Estimates, from a fitted model

Columns: ML-estimated enthalpy of formation [eV per atom]; ML-estimated bulk modulus [GPa]
H2NV: -0.44, 93
O5STe: -1.3, 42.3
NRu2V: -0.36, 286
CoH6Hg2O6: -0.9, 48.0
SbS0.52Te0.48I: -0.26, 19.8
AsRb3S3Se4Y2: -1.5, 26.0
holmium(III) telluride: -1.6, 43.8
Cd2Dy6O23Sn6: -2.7, 183
NSc3 (Cmcm): -1.1, 95
RbYb2F7: -4.0, 54
Cl9GaSc2 (P-3m1): -2.1, 15.6
NNaZn: -0.23, 80
F12H3K3Mo: -2.5, 15.4
Ag13GeS4SbTe6: -0.17, 42.3
Ba12Be17O29: -3.1, 105
NiP4: -0.31, 121
NdB4.102O1.758: -1.6, 171
Co2HMg: -0.10, 126
NdSn6V6: -0.28, 116
F2IK: -1.9, 18.7
Ta0.05Nb0.95P0.95: -1.0, 205
ErLuN2: -2.0, 190
HNi2O15P5: -2.2, 59
Br3LaO9: -0.71, 39.3